Surrogate-model predictions for materials that may not exist

Cu₂NiSnSe₂S₂ (Fmm2, no. 42)
functional: ML-r²SCAN+rVV10
Debye temperature θD from the average phonon frequency: 330 K

Lu₄Cu₄O₉ (P2₁/m, no. 11)
functional: ML-r²SCAN+U
Debye temperature θD from the average phonon frequency: 579 K

SrCe₂O₄ (Pnma, no. 62)
functional: ML-r²SCAN+U
Debye temperature θD from the average phonon frequency: 463 K

TlRbVS₃ (C2/m, no. 12)
functional: ML-r²SCAN+rVV10
Debye temperature θD from the average phonon frequency: 332 K

MnGaV₄S₈ (F4̄3m, no. 216)
functional: ML-r2SCAN meta-GGA
Debye temperature θD from the average phonon frequency: 468 K

MgAgNiF₆ (P2₁/c, no. 14)
functional: ML-r²SCAN+U
Debye temperature θD from the average phonon frequency: 517 K

Zn₃CrN₄ (P2₁/c, no. 14)
functional: ML-r2SCAN meta-GGA
Debye temperature θD from the average phonon frequency: 730 K

Y₃AuO₆ (P1̄, no. 2)
functional: ML-r2SCAN meta-GGA
Debye temperature θD from the average phonon frequency: 627 K

Sb₂Mo₂O₇ (I4₁/a, no. 88)
functional: ML-r²SCAN+U
Debye temperature θD from the average phonon frequency: 660 K

CsIr₂O₃ (R3̄m, no. 166)
functional: ML-r2SCAN meta-GGA
Debye temperature θD from the average phonon frequency: 599 K

Ca₂C₂O₄ (P2₁/c, no. 14)
functional: ML-r2SCAN meta-GGA
Debye temperature θD from the average phonon frequency: 957 K

KZn₂(BO₃)I₂ (R32, no. 155)
functional: ML-r2SCAN meta-GGA
Debye temperature θD from the average phonon frequency: 638 K

KCaF₃ (potassium calcium fluoride) (P2₁2₁2₁, no. 19)
functional: ML-r2SCAN meta-GGA
Debye temperature θD from the average phonon frequency: 408 K

Cu(NH₃)₂Br (C2/c, no. 15)
functional: ML-r²SCAN+rVV10
Debye temperature θD from the average phonon frequency: 2153 K

Al₇Ca₈O₂₂(O₂) (Imm2, no. 44)
functional: ML-r2SCAN meta-GGA
Debye temperature θD from the average phonon frequency: 762 K

Ca₁₁Si₄O₁₈S (I4/mmm, no. 139)
functional: ML-r2SCAN meta-GGA
Debye temperature θD from the average phonon frequency: 737 K